ML estimates.

ML-r2SCAN+rVV10 with HSE06 band edges run on Al(110) contact to 1L-BiOBr (remark: this method failed a lab check) finished: φBn = -0.51 eV
ML-r2SCAN+rVV10 with HSE06 band edges run on IrTe2 contact to 1L-PdS2 (remark: this method failed a lab check) finished: φBn = 0.95 eV
ML-r2SCAN+rVV10 with HSE06 band edges run on monolayer PdS2 on Cu(100) (remark: this method failed a lab check) finished: φBn = 0.58 eV
ML-r2SCAN+rVV10 with HSE06 band edges run on Ru(11-20) contact to 1L-HfS2 (remark: this method failed a lab check) finished: φBn = 0.63 eV
ML-r2SCAN+rVV10 with HSE06 band edges run on monolayer phosphorene on Ga(010) (remark: this method failed a lab check) finished: φBn = 0.56 eV
ML-r2SCAN+rVV10 with HSE06 band edges run on monolayer MoSe2 on CoSi2(111) (remark: this method failed a lab check) finished: φBn = 1.23 eV
ML-r2SCAN+rVV10 with HSE06 band edges run on Ru(10-11) contact to 1L-MoSSe (Se side down) (remark: this method failed a lab check) finished: φBn = 0.98 eV
ML-r2SCAN+rVV10 with HSE06 band edges run on IrO2(110) contact to 1L-arsenene (remark: this method failed a lab check) finished: φBn = 0.66 eV
ML-r2SCAN+rVV10 with HSE06 band edges run on monolayer TiS3 on TaN(110) (remark: this method failed a lab check) finished: φBn = -0.03 eV
ML-r2SCAN+rVV10 with HSE06 band edges run on NbN(100) contact to 1L-Bi2Se3 (remark: this method failed a lab check) finished: φBn = -0.86 eV
ML-r2SCAN+rVV10 with HSE06 band edges run on monolayer BiOCl on HfTe2 (remark: this method failed a lab check) finished: φBn = 0.19 eV
ML-r2SCAN+rVV10 with HSE06 band edges run on Pt(100) contact to 1L-MoSi2N4 (remark: this method failed a lab check) finished: φBn = 1.31 eV